Crystal  Symmetry  System  Functional  Remark  Result
non-crystalline La-Si-Ta-O (cation ratio La:Si:Ta = 58:24:18)  -  -  ML-r2SCAN  a learned potential made the glass  predicted electronic band gap taking tail states into account 4.24 eV
Ca(NO3)2·2H2O  No. 14  -  ML-HSE06  -  electronic part of the relative permittivity (ε_el) 2.35
β-Al0.25In0.25Ga1.5O3/β-Al1.5In0.5O3 on β-Al0.5Ga1.5O3(001)  -  -  an ML model of a dielectric-dependent hybrid with spin–orbit coupling  this method failed a lab check  valence band lineup (β-Al0.25In0.25Ga1.5O3 measured from β-Al1.5In0.5O3) 0.26 eV
Ta0.9B0.1O2.4/GaN  -  -  ML-r²SCAN with hybrid band edges  a learned potential made the glass; this method failed a lab check  conduction band discontinuity (Ta0.9B0.1O2.4 relative to GaN) 1.28 eV
Ca2Hf4O9  No. 165  -  ML-r2SCAN  -  predicted band gap 0.18 eV
Mn2Fe6H  No. 225  -  ML-r2SCAN  -  electron-phonon resistivity at 300 K 25.0 μΩ·cm
BeHg3W4Se6S6  No. 215  (110)-oriented surface  ML-r2SCAN  -  surface energy γ 0.49 J/m2
fcc Pd(100) covered by hexagonal NbN(10-10), coincidence cell 3  -  -  ML-r²SCAN+rVV10  this method failed a lab check  W_sep 2.73 J/m2
Al21ZnCo2B3  Pmn21  -  ML-r2SCAN  -  electron-phonon resistivity at 300 K 35.0 μΩ·cm
Ca3Sn9Ge36C  R3m  -  ML-r2SCAN  -  electronic part of the relative permittivity (ε_el) 18.4
Ni2Pd6B  No. 47  -  ML-r2SCAN  -  plasma frequency 4.02 eV
Ti5RhPt2  No. 115  -  ML-HSE06  -  predicted band gap 0.00 eV